Estimates, from a fitted model

For each compound: ML-estimated highest phonon frequency [cm⁻¹]; ML-estimated volume per atom V₀ [Å³]; ML-estimated formation enthalpy [eV/atom]
Cs3GeSe2 260 40.9 -1.03
aluminum carbide (AlC2) 1500 10.69 0.19
P2S3 560 23.1 -0.25
K6MgS4 290 29.2 -1.42
potassium iridium tin bromide (K2Ir0.6Sn0.4Br6) (space group Fm-3m) 250 31.8 -1.21
Si3Br4 520 30.1 -0.68
SC6 1800 11.28 0.17
Ta6C5 720 11.78 -0.73
europium titanium silicide (EuTi3Si) 350 19.82 -0.47
Mg2As1.04P0.96O7 1200 11.23 -2.53
K3Y2C6S3N9 2200 19.36 -0.60
B2ZnWO6 1300 9.51 -2.27
gadolinium cobalt iridium oxide (GdCo0.9Ir0.1O2.968) 660 11.01 -2.53
mercury iron selenide (Hg0.43Fe0.57Se) 260 23.6 -0.33
Ca0.99Ce0.01 intermetallic 160 44.3 -0.03
strontium yttrium copper sulfide (SrY2CuS5) 340 22.0 -1.99
ZrHgSN (space group R3m) 570 18.02 -1.14
AgCs5I12Sb2 160 45.4 -1.03
thallium silver sulfide (TlAgS2) 310 25.0 -0.19
Ba2Cd2SiGe 250 29.6 -0.46
zinc hydride (ZnH2) 1800 11.14 0.04
Ba2NF 340 23.2 -1.99
BiSbS3 320 24.6 -0.31
CsVAs3HO10 1400 14.78 -1.70
Rb2Ge3B2S8 760 23.9 -0.73
H6N8NiSi4 2600 9.96 -0.75
Br6Cs0.15IrK1.85 240 30.9 -1.12
PdO(SO4) 1100 12.77 -0.95
strontium selenide (SrSe2) 240 28.1 -1.54
Bi2Ga6Ag2Se16Pd3 290 24.5 -0.51
zinc iodide (ZnI) 240 32.8 -0.62
Ag2AsO3 810 14.35 -0.86